Estimated by a model fitted to DFT

alpha-quartz SiO2 [P3221], Al on Si's site next to N on O's site; estimated HSE06 (remark: shallow levels aren't counted); (1+/0) defect level above the top of the valence band: 1.7 eV
monoclinic HfO2 [P21/c], Ba on Hf's site next to interstitial Co; ML-HSE06 (remark: shallow levels aren't counted); (3+/1+) defect level above the top of the valence band: 0.81 eV
m-ZrO2, substitutional chlorine impurity at the oxygen site paired with a substitutional manganese impurity at the zirconium site; surrogate HSE06 (remark: shallow levels aren't counted); (0/1-) defect level above the top of the valence band: 2.67 eV
theta-Al2O3, substitutional beryllium impurity at the aluminum site paired with chlorine at an interstitial site; estimated HSE06 (remark: shallow levels aren't counted); (0/1-) defect level above the top of the valence band: 3.27 eV